Estimates, from a fitted model

ML-estimated melting point T_m [K]
KSCAs 632
Ca0.9Sr0.1F2 1543
Tm0.001Mg1.79Mo0.209O4 1444
Sn(MoO4)2 1159
Na2B2Se5 649
YRu 1854
MgBr2O6 599
K4Mn2ICl7 826
K3LaCl6 939
Cu1.8Sb0.01S0.99 1235
Sc2Se3 (scandium sesquiselenide) 1813
Ge3As2 769
HfIr 3069
ZnCdIn2S5 1246
RbYCl4 960
NbOs5 2881
Hf2Se (dihafnium selenide) 2472
NaGeTe2 792
Y3CuTe7Si 1337
ScOs 2375
Hf3O 2434
Ga9Pd13 1253
Ba2Mg(LaO2)6 2130
RuO4 (ruthenium(VIII) oxide) 323